ML estimates for known or invented materials:

compound; symmetry; system; functional; result
Sr3Mg2Au4; C2/m, monoclinic; -; ML-DFT-r2SCAN; absorption of a small sphere in water (700 to 1350 nm) 5.93 μm²/μm³
NaCu2TaTe4; Ama2; -; ML-r²SCAN+rVV10 and r²SCAN; strongest infrared line's intensity 77 km/mol
ordered Cd0.25Zn0.75Se; P-43m, cubic; absolute temperature 300 K; ML-r²SCAN+rVV10; tunnelling percent of conductivity 1.9
CsK3Rb2As2; P3m1, trigonal; -; ML-r²SCAN+rVV10 shifted to the HSE06 gap; efficiency of an ideal solar cell 0.5 μm thick by direct absorption 16.7 %
Ba2Cd2P3; C2/m; -; ML-r²SCAN+rVV10; elastic constant (C66) 32.2 GPa
Zr2Pt15Sc3; R-3m, rhombohedral; -; ML-DFT-r2SCAN; cohesive energy 6.52 eV/atom
Al2Cu2Ni2IrRh; P3m1, trigonal; -; ML-DFT-r2SCAN; magnetic moment 0.006 μB/atom
SrZrB2TeO8; P2/m; -; ML-DFT-r2SCAN; refractive index 1.91
tetragonal magnesium hydride (100)/perovskite lanthanum lutetium oxide (001) stack; -; -; ML-r²SCAN+rVV10; interface dipole 1.52 eV
Sr2CuAg; Cmmm, orthorhombic; -; ML-DFT-r2SCAN; formation energy with spin-orbit coupling -0.13 eV/atom
KVO3 (potassium metavanadate); Cmcm, orthorhombic; -; ML-r²SCAN+U shifted to the HSE06 gap; refractive index at 589 nm 1.88
NdAl14Pd7; Fm-3m, cubic; -; ML-DFT-r2SCAN; density 5.69 g/cm³
Ba2CrOF5; Cmcm, orthorhombic; -; ML-r²SCAN+U and HSE06; strongest infrared line 464 cm-1
Y2LuRe2Rh4; Cm, monoclinic; -; ML-DFT-r2SCAN; spin polarisation of current 1 %
Sr4SnTe5; I4/mmm, tetragonal; -; ML-r²SCAN+rVV10; distance to the next conduction band 0.16 eV
ordered SrTe0.25S0.75; Pm, monoclinic; -; ML-r²SCAN+rVV10; zero point energy 26.4 meV/atom